# Output of a DFT surrogate for real and hypothetical materials (not simulated directly)

compound, space group, functional, bulk modulus [GPa]
Ti4SnAl7, P-1, ML-r2SCAN, 113
Zn4Mg3As4Se, #166, ML-r2SCAN+rVV10, 71
VMg3O2N2, #166, ML-r2SCAN, 199
ZrAmSr2O6, #123, ML-r2SCAN, 142